Estimated by a model fitted to DFT

ML-estimated HSE06 run on alpha-Al2O3 (space group R-3c, no. 167), F_O-Se_O associate finished: E_bind (F_O (q = +1) + Se_O (q = +2) -> (F_O-Se_O) (q = +3), energy cost of separating the pair) = -0.4 eV
ML-predicted HSE06 run on h-BN (space group P63/mmc, no. 194), Mg_B-Ni_i associate (remark: shallow levels aren't counted) finished: donor ionization energy (0/+1) = 3.62 eV
ML-HSE06 run on 4H-SiC (space group P63mc), S on Si's site next to Zn on Si's site finished: E_bind (neutral pair from neutral constituents, energy cost of separating the pair) = 4.86 eV
surrogate HSE06 run on β-Ga2O3 (space group C2/m), Li on Ga's site next to interstitial vanadium (V, which isn't a vacancy) finished: E_bind (EF at midgap, energy cost of separating the pair) = 3.48 eV
ML-predicted HSE06 run on zincblende Si0.5Ge0.5, S_Ge-Sn_Ge associate, modeled as an ordered alloy finished: E_bind (EF at the CBM, energy cost of separating the pair) = 0.19 eV
ML-predicted HSE06 run on alpha-quartz GeO2 (space group P3121), Ca on Ge's site next to Te on O's site finished: E_bind (Ca_Ge (q = 0) + Te_O (q = 0) -> (Ca_Ge-Te_O) (q = 0), energy cost of separating the pair) = 3.56 eV
surrogate r2SCAN run on ordered zincblende In0.5Ga0.5As (space group P-4m2, no. 115), interstitial Mo (Mo_i) diffusion, q = 0 finished: migration barrier = 0.74 eV
estimated HSE06 run on ZrSiO4 (space group I41/amd, no. 141), Be_Si-C_i associate finished: E_bind (Be_Si (q = -2) + C_i (q = +2) -> (Be_Si-C_i) (q = 0), energy cost of separating the pair) = 3.43 eV